ML estimates for known or invented materials (not first-principles results):

ML-r²SCAN run on Fe3Zn on top of amorphous zirconia, interfacial oxygen 2 nm⁻² (remark: a learned potential made the glass; this method failed a lab check) finished: metal gate effective work function = 4.31 eV